Surrogate-model predictions

| formula | space group | system | method | remark | result |
|---|---|---|---|---|---|
| wurtzite GaN | - | 1NN complex of the C-on-N substitution with Ti at a site normally held by Ga | surrogate HSE06 | shallow levels aren't counted | +1/0 thermodynamic level (from VBM) 0.11 eV |
| MgO | Fm-3m | P on O's site next to a vacancy of O | estimated HSE06 | shallow levels aren't counted | energy of the +5/+3 transition above the valence band top 0.45 eV |
| orthorhombic Si2N2O | - | nearest-neighbour pair of Ba at a site normally held by Si and Hf substituting for Si | estimated HSE06 | shallow levels aren't counted | transition level above valence band (+1/0) 0.71 eV |
| silicon | - | complex of a Cl atom at an interstitial site and interstitial Cu | ML-HSE06 | shallow levels aren't counted | energy of the +2/+1 transition above the valence band top 0.47 eV |
| anatase (TiO2) | - | K_Ti substitution paired with a H_i interstitial | surrogate HSE06 | shallow levels aren't counted | (0/-2) level measured from the valence band maximum 1.67 eV |
| hexagonal La2O3 | - | N on O's site next to interstitial Cl | surrogate HSE06 | shallow levels aren't counted | 0/-2 charge-state transition energy above the VBM 3.04 eV |
| cubic BN | - | complex of a S atom occupying a N site and an extra, interstitial Co atom | ML-predicted HSE06 | shallow levels aren't counted | transition level above valence band (+2/+1) 3.54 eV |
| α-quartz SiO2 | - | oxygen interstitial beside magnesium replacing a silicon atom | ML-HSE06 | shallow levels aren't counted | +1/0 ionization level above the VBM 1.37 eV |
| InGaZnO4 | P2/m | complex of the Si-on-Ga substitution and a single Sr atom replacing Ga at nearest-neighbour separation, an ordered alloy | ML-HSE06 | shallow levels aren't counted | E(+1/0) − E_VBM 0.52 eV |
| alpha-quartz GeO2 | P3121 | Sr occupying one Ge site and Al substituting for Ge on neighbouring sites | surrogate HSE06 | shallow levels aren't counted | ε(-2/-3) referenced to the valence band edge 4.03 eV |
| cubic In2O3 | - | 1NN complex of the Ti_In substitutional defect with the Si-on-O substitution | ML-predicted HSE06 | shallow levels aren't counted | ε(+3/+1) above the valence band maximum 1.89 eV |
| 4H-silicon carbide | - | vanadium interstitial defect paired with silicon on the carbon site | ML-predicted HSE06 | shallow levels aren't counted | transition level above valence band (+1/0) 2.55 eV |